Approximate values from a learned model.

crystal  symmetry  method  result
Fd-3m LaMg2(111) on Fm-3m Al(111), fit 2  -  ML-r²SCAN+rVV10  contact potential -0.92 eV
Sr$_{6}$LaCoCu$_{3}$O$_{12}$  Immm  ML-r2SCAN meta-GGA  largest atomic moment 2.12 μB
I4/mmm TiAl3(001) on Fd-3m Ti2C(100)  -  ML-r²SCAN+rVV10  contact potential 0.49 eV
MgBa$_{2}$Te$_{3}$  Cc  ML-r²SCAN+rVV10 and r²SCAN  largest harvesting figure 1.19 GPa